Machine-learning estimates, not calculations

[surrogate HSE06] monoclinic HfO2 [P21/c], complex of substitutional boron on the hafnium sublattice and an extra, interstitial lithium atom: pair binding energy for a Fermi level at the conduction band's bottom = 1.74 eV